Formula & Method & Remark & Threshold voltage shift ΔVth [V] \\
\hline
(Ga,Bi)Ox-inserted amorphous SiO2/HfO2 (inserted cations: 75% Ga, 25% Bi) & ML-r2SCAN meta-GGA & a learned potential made the glass; this method failed a lab check; the HfO2 is largely crystalline & -0.164 \\
(B,W)Ox-inserted amorphous SiO2/HfO2 (inserted cations: 50% B, 50% W) & ML-r2SCAN meta-GGA & a learned potential made the glass; this method failed a lab check; the HfO2 is largely crystalline & -0.211 \\
amorphous SiO2/HfO2 with an oxide layer of 75% Ac and 25% Po & ML-r2SCAN meta-GGA & a learned potential made the glass; this method failed a lab check; the HfO2 is largely crystalline & -0.877 \\
(P,Ce)Ox-inserted amorphous SiO2/HfO2 (inserted cations: 75% P, 25% Ce) & ML-r2SCAN meta-GGA & a learned potential made the glass; this method failed a lab check; the HfO2 is largely crystalline & -0.635 \\
(Lu,Eu)Ox-inserted amorphous SiO2/HfO2 (inserted cations: 75% Lu, 25% Eu) & ML-r2SCAN meta-GGA & a learned potential made the glass; this method failed a lab check; the HfO2 is largely crystalline & -0.302 \\
(Nb,Sn)Ox-inserted amorphous SiO2/HfO2 (inserted cations: 75% Nb, 25% Sn) & ML-r2SCAN meta-GGA & a learned potential made the glass; this method failed a lab check; the HfO2 is largely crystalline & -0.217 \\
amorphous SiO2/HfO2 with a dipole layer of B oxide (10.9×10¹⁴ cations/cm²) & ML-r2SCAN meta-GGA & a learned potential made the glass; this method failed a lab check; the HfO2 is largely crystalline & -0.140 \\
(Mg,Al)Ox-inserted amorphous SiO2/HfO2 (inserted cations: 75% Mg, 25% Al) & ML-r2SCAN meta-GGA & a learned potential made the glass; this method failed a lab check; the HfO2 is largely crystalline & -0.254 \\
(Ge,Ca)Ox-inserted amorphous SiO2/HfO2 (inserted cations: 75% Ge, 25% Ca) & ML-r2SCAN meta-GGA & a learned potential made the glass; this method failed a lab check; the HfO2 is largely crystalline & -0.295 \\
(Sn,Cs)Ox-inserted amorphous SiO2/HfO2 (inserted cations: 75% Sn, 25% Cs) & ML-r2SCAN meta-GGA & a learned potential made the glass; this method failed a lab check; the HfO2 is largely crystalline & -0.562 \\
amorphous SiO2/HfO2 with an oxide layer of 75% La and 25% Pb & ML-r2SCAN meta-GGA & a learned potential made the glass; this method failed a lab check; the HfO2 is largely crystalline & -0.739 \\
(P,Zr)Ox-inserted amorphous SiO2/HfO2 (inserted cations: 50% P, 50% Zr) & ML-r2SCAN meta-GGA & a learned potential made the glass; this method failed a lab check; the HfO2 is largely crystalline & -0.293 \\
amorphous SiO2/HfO2 with an oxide layer of 75% Li and 25% Sn & ML-r2SCAN meta-GGA & a learned potential made the glass; this method failed a lab check; the HfO2 is largely crystalline & -0.705 \\
(La,Sm)Ox-inserted amorphous SiO2/HfO2 (inserted cations: 50% La, 50% Sm) & ML-r2SCAN meta-GGA & a learned potential made the glass; this method failed a lab check; the HfO2 is largely crystalline & -0.580 \\
amorphous SiO2/HfO2 with an oxide layer of 75% Ge and 25% Nb & ML-r2SCAN meta-GGA & a learned potential made the glass; this method failed a lab check; the HfO2 is largely crystalline & -0.105 \\
(Rb,P)Ox-inserted amorphous SiO2/HfO2 (inserted cations: 75% Rb, 25% P) & ML-r2SCAN meta-GGA & a learned potential made the glass; this method failed a lab check; the HfO2 is largely crystalline & -1.677 \\